Estimated by a model fitted to DFT

| crystal | functional | remark | ideal work of separation [J m-2] |
|---|---|---|---|
| cubic YZn(111)/hexagonal Ru(10-10) | surrogate r2SCAN+rVV10 | - | 3.81 |
| Pm-3m LiTl(110) on P63/mmc Cr2AlC(0001) | surrogate r2SCAN+rVV10 | - | 2.59 |
| R-3m LaSb5O12(10-14) on R-3m RbDyO2(10-14) | surrogate r2SCAN+rVV10 | - | 1.04 |
| tetragonal Pd4S(100)/tetragonal Y2BiO2(101) | surrogate r2SCAN+rVV10 | - | 1.99 |
| hexagonal VP(10-10)/orthorhombic PbCl2(100) | surrogate r2SCAN+rVV10 | this method failed a lab check: work of separation | 0.77 |
| cubic ThRh3(110)/cubic ZnGa2O4(110) | surrogate r2SCAN+rVV10 | this method failed a lab check: work of separation | 3.11 |
| P4/mmm TaRu(110) on Fd-3m TiW(100) [bcc (100)] | surrogate r2SCAN+rVV10 | - | 4.8 |
| cubic Na3OCl(100)/hexagonal WSe2(0001) | surrogate r2SCAN+rVV10 | - | 0.37 |